Estimates, from a fitted model

For each compound: ML-estimated energy gap [electronvolts]; ML-estimated low-frequency dielectric constant; ML-estimated Young's modulus [gigapascals]
MnCu2GeO4 is 2.00, 10.0, 86
Cs2Pb0.15Sn0.85Cl6 is 4.22, 6.4, 13.5
Cs3InAs2 (cesium indium arsenide) (C2/c, no. 15) is 1.11, 11.4, 18.2
Ba0.92Cd0.08Se (barium cadmium selenide) is 3.19, 11.7, 55
NaAlTe0.8O1.2 is 3.13, 9.5, 50
SnH5CI2.23Br0.77N2 is 1.76, 7.0, 13.9
strontium iron niobate is 2.12, 42.8, 196
SrTaAlO5 (strontium tantalum aluminum oxide) is 4.45, 24.5, 157
Ba2SmTe5Tl is 1.03, 18.7, 40.2
Zn0.54CrFeCu0.46O4 is 1.61, 14.1, 174
SnO1.8Se0.2 is 2.71, 12.7, 175
DyTa4HO12 is 4.23, 28.6, 187
Nd3Si2S8Cl is 3.01, 13.7, 68
Bi2SeI1.9Br0.1O11 is 3.65, 19.8, 55
Na2CdSnSe4 (sodium cadmium tin selenide) is 2.08, 11.6, 27.5
Ba2Sr2CuSi2Se9 is 2.38, 11.7, 53
Li2GeTe3 is 0.78, 11.0, 21.9
AlV3O9 (aluminum vanadium oxide) is 2.58, 9.2, 81
Tm3LuS6 (Pnnm) is 2.39, 15.6, 92
K2SeI6 is 1.32, 10.0, 14.7
Rb2In2S5 (rubidium indium sulfide) is 2.73, 9.8, 33.7
Mo0.5W0.5O2 (P21/c) is 0.82, 19.1, 282
Lu0.7Eu0.3MnO3 (lutetium europium manganese oxide) is 1.22, 19.2, 195
Ag6PS5F is 2.02, 13.1, 31.6